Surrogate-model predictions

I41md NbAs(103) on P63mc MgTe(10-10) was studied in ML-predicted r2SCAN+rVV10 (remark: this method failed a lab check: work of separation), where its ideal work of separation equals 0.7 J m-2.
the CuAu3(100)/MnO(100) interface was studied in ML-predicted r2SCAN+rVV10 (remark: this method failed a lab check: work of separation), where its ideal work of separation equals 1.3 J m-2.
the LaNi2(111)/Cr3C(010) interface was studied in ML-predicted r2SCAN+rVV10, where its ideal work of separation equals 3.6 J m-2.
the SrF2(110)/orthorhombic CsPbBr3(010) interface was studied in ML-predicted r2SCAN+rVV10, where its ideal work of separation equals 0.5 J m-2.
Within ML-predicted r2SCAN+rVV10, Pm-3n V3Si(100) on Pnma Pt2Ge3(001) is found to have an ideal work of separation of 3.2 J m-2.
the YMg(111)/ZrPtGe(100) interface was studied in ML-predicted r2SCAN+rVV10, where its ideal work of separation equals 3 J m-2.
Within ML-predicted r2SCAN+rVV10, the Co2Al9(101)/Mo(100) interface is found to have an ideal work of separation of 4.4 J m-2.
P21/c Pd7Se2(100) on F-43m GaP(110) was studied in ML-predicted r2SCAN+rVV10 (remark: this method failed a lab check: work of separation), where its ideal work of separation equals 1.8 J m-2.
Within ML-predicted r2SCAN+rVV10, the Bi(01-12)/TmIn3(110) interface is found to have an ideal work of separation of 1.2 J m-2.
Fm-3m Ca(100) on R-3m CdCN2(01-12) was studied in ML-predicted r2SCAN+rVV10 (remark: this method failed a lab check: work of separation), where its ideal work of separation equals 1.5 J m-2.
the MgCu2(110)/NiS(11-20) interface was studied in ML-predicted r2SCAN+rVV10, where its ideal work of separation equals 2.1 J m-2.
Within ML-predicted r2SCAN+rVV10, the ScRh3(111)/ZrS2(0001) interface (remark: this method failed a lab check: work of separation) is found to have an ideal work of separation of 1.8 J m-2.
the LaGaO3(100)/GeSe(001) interface was studied in ML-predicted r2SCAN+rVV10, where its ideal work of separation equals 0.4 J m-2.
the Mo5Si3(110)/Al(110) interface was studied in ML-predicted r2SCAN+rVV10, where its ideal work of separation equals 3.2 J m-2.
Within ML-predicted r2SCAN+rVV10, the Ge2ON2(110)/hexagonal GaN(10-10) interface is found to have an ideal work of separation of 2.6 J m-2.
the monoclinic Al2O3(100)/Ba2PbO4(112) interface was studied in ML-predicted r2SCAN+rVV10, where its ideal work of separation equals 0.9 J m-2.